Ba5Na4Li6S10 (Cmm2), (010) surface | ML-r2SCAN meta-GGA | E$_{vac}$ − E$_{VBM}$: 4.3 eV
hexagonal GaGe$_{6}$O$_{3}$ (#194), (10$\bar{1}$2) face | ML-DFT (PBEsol) | E$_{surf}$: 0.9 J m-2
amorphous Ba82W13Ga5 oxide | ML-r2SCAN+rVV10 (remark: a learned potential made the glass) | ρ: 5.7 g/cm^3
β-In0.25Ga1.75O3/β-Al1.25In0.5Ga0.25O3 on β-Al0.75Ga1.25O3(001) | an ML model of a dielectric-dependent hybrid with spin–orbit coupling (remark: this method failed a lab check) | conduction band lineup (β-Al$_{1.25}$In$_{0.5}$Ga$_{0.25}$O$_{3}$ measured from β-In$_{0.25}$Ga$_{1.75}$O$_{3}$): 0.6 eV
amorphous Fe$_{46}$Co$_{21}$Ta$_{8}$B$_{25}$ (at.%) | ML-r2SCAN meta-GGA (remark: a learned potential made the glass) | energy of formation: 0.0 eV atom⁻¹
orthorhombic Th$_{3}$NbNi$_{4}$GeAu$_{6}$ (#62) | ML-r2SCAN meta-GGA | ħω_p (r²SCAN): 2.5 eV
amorphous Zn$_{27}$In$_{4}$Te$_{24}$Se$_{45}$ (at.%) | ML-r2SCAN with HSE06's shift (remark: a learned potential made the glass; this method failed a lab check) | estimated Tauc gap: 1.1 eV
Sm3NiO (Cmcm), (010) surface | ML-r2SCAN meta-GGA | WF: 2.8 eV
Pb(111) in contact with lithium niobate-type LiTaO$_{3}$(11$\bar{2}$0) | ML-r2SCAN+rVV10 (remark: this method failed a lab check) | work of interfacial separation per unit area: 0.4 J m-2
orthorhombic Pa$_{3}$NaO$_{8}$ (#47) | ML-G0W0 with spin-orbit coupling | estimated bandgap energy: 4.6 eV
La2AcPuO8 (P2/m) | ML-HSE06 hybrid DFT | estimated bandgap energy: 2.5 eV
triclinic B$_{2}$O$_{3}$ (#1) | ML-r2SCAN meta-GGA | hole effective mass: 5 mₑ
orthorhombic PdAg$_{2}$O$_{2}$ (#71), N-for-O substitution | ML-r2SCAN with HSE06 band edges (remark: further charges may be stable) | (−/0) thermodynamic transition level above the valence band edge: 1.0 eV
triclinic Cr$_{10}$As$_{3}$P$_{2}$H$_{5}$O$_{25}$ (#2) | ML-r2SCAN+U | shear modulus G: 34 GPa
InGaZnO$_{4}$(11$\bar{2}$0) grown on Si(100), coincidence cell 4 | ML-r2SCAN+rVV10 (remark: this method failed a lab check) | interface separation energy: 2.0 J m-2
TiN(001) in contact with B-type pentoxide-type Nb$_{2}$O$_{5}$(110) | ML-r2SCAN+rVV10 (remark: this method failed a lab check) | work of interfacial separation per unit area: 1.4 J m-2
CaPmInSnS6 (Cmcm) | ML-r2SCAN meta-GGA | shear modulus G: 29 GPa
tetragonal HfMg$_{2}$Te$_{4}$ (#136) | ML-r2SCAN+rVV10 | heat of formation: -0.9 eV atom⁻¹
amorphous (P$_{2}$O$_{5}$)$_{0.69}$(La$_{2}$O$_{3}$)$_{0.31}$ | ML-r2SCAN+rVV10 (remark: a learned potential made the glass) | Young's modulus: 54 GPa
BaSc2O3S (Imm2), (130) surface | ML-r2SCAN meta-GGA | E$_{surf}$: 0.8 J m-2
orthorhombic AuSeTe (#29) | ML-r2SCAN+rVV10 | heat of formation: 0.0 eV atom⁻¹
cubic Os$_{2}$ZrLu (#225), (110) face | ML-r2SCAN+rVV10 | WF: 4.3 eV
orthorhombic Te$_{3}$Re$_{13}$ (#38) | ML-r2SCAN meta-GGA | shear modulus G: 58 GPa
rhombohedral Ga$_{2}$CuLi$_{4}$ (#166) | ML-r2SCAN, quasi-harmonic to first order | mean linear thermal expansion coefficient at 300 K from r2SCAN: 29 ppm/°C
Si(111)–TaPd$_{2}$ interface, with segregated Be | ML-r2SCAN with HSE06 band edges (remark: this method failed a lab check) | φ$_{Bn}$: 0.6 eV
Ba2Co3Be (R-3m) | ML-r2SCAN meta-GGA | estimated bandgap energy: 0.0 eV
Pm-3m ThTe(100) on Cmcm Gd3NbO7(010) | ML-r2SCAN+rVV10 with HSE06 band edges (remark: this method failed a lab check; 4f levels left out) | φ$_{Bn}$: 0.7 eV
tetragonal FeCa$_{2}$O$_{3}$Br (#129) | ML-HSE06, on the structure from r2SCAN | high-frequency dielectric constant: 4.0
tetragonal PdFeGe (#129) | ML-r2SCAN meta-GGA | ω$_{p}$: 3.9 eV
amorphous (Ta$_{2}$O$_{5}$)$_{0.655}$(MgO)$_{0.276}$(Sc$_{2}$O$_{3}$)$_{0.069}$ | ML-r2SCAN with HSE06's shift (remark: a learned potential made the glass; this method failed a lab check) | estimated Tauc gap: 4.8 eV
tetragonal Sc$_{4}$SiMo$_{5}$SN$_{6}$ (#139) | ML-r2SCAN meta-GGA | shear modulus G: 120 GPa
rhombohedral Ba$_{2}$SN (#166) | ML-r2SCAN+rVV10 (remark: without LO-TO splitting) | highest-frequency Γ mode without LO–TO splitting: 707 cm-1